Machine-learning estimates, not calculations

Calculations on a film of rhombohedral AlF3(01-12) on orthorhombic BaBr2(100) with ML-r2SCAN+rVV10 yield a work of interfacial separation of 0.95 J/m2.
Calculations on Pca21 PtGeSe(010) on F-43m CuI(100) with ML-r2SCAN+rVV10 yield a work of interfacial separation of 0.56 J/m2.
Calculations on a film of orthorhombic Hf3AlN(001) on cubic CoAl(110) with ML-r2SCAN+rVV10 yield a work of interfacial separation of 3.54 J/m2.
With ML-r2SCAN+rVV10, we obtain for a film of rhombohedral perovskite CsGeI3(11-20) on tetragonal Ba2SnO4(001) a work of interfacial separation of 0.2 J/m2.